Estimates, from a fitted model

For each compound: ML-estimated volume per atom V₀ [Å³]; ML-estimated thermal conductivity [W/m·K]; ML-estimated bulk modulus [gigapascals]
Ba₃Na₃Sb₃Te₆As₄: 33 0.55 22.9
NaH₅C₃SeN₂O₄: 10.9 1.61 18.3
Na₂As₆Ge₃Tm₁₄: 23 3.54 74
BaTb₂Si₂O₈: 13.7 1.95 107
RbSmGd4Ga2O11: 14.3 2.14 131
Sm2P4Pd7: 16.2 10.3 140
TiCu₂Se: 14.6 7.6 107
Rb2Hg3H2Br8O: 29 0.335 16.4
Al₂PdI₈: 40 0.77 9.2
Y5Pd3: 25 2.77 71
SrGaCl5: 28 0.83 22.4
Sr₃MnH₁₄S₂O₁₈: 10.1 1.35 42.4
HBiO₃NCl₃: 18.0 0.81 19.2
Rb₃Ta₂IS₁₁: 28 0.76 16.9
Na₂Cu₇Se₄Br₄O₁₄ (P1̄): 15.9 1.72 33.9
Fe₂SnB₂H₂O₆: 11.0 2.11 74
Eu₀.₉₂Sr₀.₀₈I₂: 41 0.76 20.5
Tl₂HgSnS₄: 26 0.50 25.5
Cs1.6Li0.4TcF6: 17.7 0.93 22.2
KC4O4N3H2: 11.5 1.89 16.0
CaHfF₆: 18.4 4.52 44.6
Hf₂Ni₂₁B₆: 10.1 16.6 223
RbTmCdS₃: 26 1.37 34.2
Na₃CoP₂BrO₆: 14.3 1.53 48.0
W₀.₉₅Nb₀.₀₅O₂.₉₇₁: 14.0 6.3 101
CaTa₂H₂F₁₄ (P2₁/c): 14.0 1.26 17.4
Ba₂Ge₅Ag₂: 23 21.9 58
Te20PH20Se12O4F6: 19.8 0.77 19.9
EuCrSe₃: 22 1.41 71
NaC₃N₄H₆Cl: 11.3 1.85 14.8
EuP₀.₉₅Ag₀.₀₅Se₃ (P2₁/c): 26 1.20 35.4
BCsMgO₃: 15.7 1.86 51